Estimates for ideal, clean interfaces

Ti(0001) on top of Mo$_{2}$C(111) by ML-predicted r2SCAN+rVV10 (remark: this method has passed no lab check, and failed one on pairs that react) -> reversible work per unit area to separate the interface into two free surfaces 4.9 J/m^2
tetragonal Zn$_{3}$P$_{2}$(001) deposited on cubic NaCl(100) by ML-predicted r2SCAN+rVV10 -> work per unit area to separate the interface into two free surfaces 0.5 J/m^2
tetragonal Zr$_{3}$GeO$_{8}$(001) deposited on rhombohedral BaNiF$_{6}$(10$\bar{1}$0) by ML-predicted r2SCAN+rVV10 -> work per unit area to separate the interface into two free surfaces 0.6 J/m^2
Rh(111) on top of CdF$_{2}$(110) by ML-predicted r2SCAN+rVV10 (remark: this method failed a lab check: a work of adhesion's change between two substrates) -> reversible work per unit area to separate the interface into two free surfaces 1.2 J/m^2
tetragonal NbP(103) deposited on orthorhombic PbCl$_{2}$(100) by ML-predicted r2SCAN+rVV10 (remark: this method failed a lab check: work of separation) -> work per unit area to separate the interface into two free surfaces 0.5 J/m^2
hexagonal NbSe$_{2}$(0001) deposited on cubic FeNi$_{3}$(110) by ML-predicted r2SCAN+rVV10 -> work per unit area to separate the interface into two free surfaces 1.9 J/m^2
Fm-3m TiC(100) on Pnma LaAsTe(101) by ML-predicted r2SCAN+rVV10 (remark: this method failed a lab check: work of separation) -> work per unit area to separate the interface into two free surfaces 0.6 J/m^2
hexagonal Ti$_{2}$GaN(0001) deposited on tetragonal CaWO$_{4}$(101) by ML-predicted r2SCAN+rVV10 (remark: this method failed a lab check: work of separation) -> work per unit area to separate the interface into two free surfaces 1.6 J/m^2